## junction between KTaO3 and KTa0.25Nb0.75O3 (substrate: NdScO3(001))
an ML model of a dielectric-dependent hybrid+SOC results
remark: this method failed a lab check
conduction band discontinuity ΔEc (positive if higher in the second layer): -0.59 eV

## ordered Cs0.5K0.5CdSb [P-3m1], K on the Cd site, in the growth that favours it most
ML-r²SCAN+rVV10 with HSE06 band edges results
remark: further charges may be stable
defect formation enthalpy with the Fermi energy at midgap: 0.95 eV

## amorphous ZrO2-TiO2-Ta2O5-Al2O3 (30.5 mol% TiO2, 9 mol% Ta2O5 and 4 mol% Al2O3, balance ZrO2)
ML-r²SCAN with HSE06's shift results
remark: a learned potential made the glass; this method failed a lab check
predicted Tauc optical gap: 4.39 eV

## Li3Sb7O13 [F-43c]
ML-r²SCAN+U results
predicted band gap: 3.09 eV

## amorphous Fe29Ir22W49
ML-r2SCAN results
remark: a learned potential made the glass
density: 15.98 g/cm3

## ordered Ge0.5Si0.5Se2 [P21]
ML-r²SCAN+rVV10 results
formation energy per atom: -0.38 eV atom⁻¹

## amorphous Fe45Ni40Ti15
ML-r2SCAN results
remark: a learned potential made the glass
formation energy per atom: -0.05 eV atom⁻¹

## tungsten mononitride [P63/mmc]
ML-r2SCAN results
remark: without LO-TO splitting
maximum zone-center phonon frequency (no LO-TO splitting): 600 cm^-1

## interface between MoPt2Si3 and CdTe(001)
ML-r²SCAN with HSE06 band edges results
remark: this method failed a lab check
electron injection barrier: 0.47 eV

## interface between NiGa and 4H-SiC(0001)
ML-r²SCAN with HSE06 band edges results
remark: this method failed a lab check
electron injection barrier: 1.36 eV

## Ni3Sn4 [C2/m], (001) surface
ML-r2SCAN results
E_vac − EF: 4.39 eV

## amorphous Ti0.8Al0.2O1.9 on Si
ML-r²SCAN with hybrid band edges results
remark: a learned potential made the glass; this method failed a lab check
conduction band discontinuity ΔEc (positive if higher in the insulator): 0.17 eV

## CaF2(111)/RbYS2(10-14) junction
ML-r²SCAN+rVV10 results
remark: this method failed a lab check
ideal work of separation (W_sep): 0.53 J/m^2

## Cs2NaGa3Te6 [Pnna], at 300 K
ML-r2SCAN results
isotopically pure lattice thermal conductivity: 0.35 W/(m·K)

## Pt(111) in contact with LiGaO2(100) (β-NaFeO2 type)
ML-r²SCAN+rVV10 results
remark: this method failed a lab check
separation work: 1.90 J/m^2

## junction between Ca0.5Pb0.5Zr0.75Sn0.25O3 and BaSnO3 (substrate: AgSbO3(001))
an ML model of a dielectric-dependent hybrid+SOC results
remark: this method failed a lab check
conduction band discontinuity ΔEc (positive if higher in the second layer): -2.37 eV